Learned estimates of DFT results for known or invented materials (not calculations).

ML-r2SCAN with spin–orbit coupling run on BaHgTe2 (I-42d) finished: coefficient α of the SOC-induced valence-band spin splitting = 0.3282 eV Å